# ML estimates for known or invented materials (not calculations)

Ca2Al3Ga2Fe2 (P63/mmc, No. 194), (10-12)-oriented surface
functional: ML-r2SCAN meta-GGA
E_vac − EF: 3.5 eV

Ti3GaC (Cmcm, No. 63), (010)-oriented surface
functional: ML-GGA-PBEsol
E_vac − EF: 4.2 eV

AuPt3 (P63/mmc, No. 194), (10-10)-oriented surface
functional: ML-r2SCAN meta-GGA
E_vac − EF: 5.6 eV

BaIr2GaAl (P4/nmm, No. 129), (101)-oriented surface
functional: ML-r²SCAN+rVV10
E_vac − EF: 2.7 eV

Ni3O2 (R-3m), (0001) surface
functional: ML-r2SCAN meta-GGA
E_vac − EF: 5.9 eV

Ag2AcTa2O7 (I4/mmm, No. 139), (211)-oriented surface
functional: ML-r2SCAN meta-GGA
E_vac − EF: 3.6 eV

Al3Rh4Ge13 (Pm-3n), (211) surface
functional: ML-r2SCAN meta-GGA
E_vac − EF: 4.5 eV

NaMoRe2O6 (P63/mcm), (10-10) surface
functional: ML-r2SCAN meta-GGA
E_vac − EF: 4.4 eV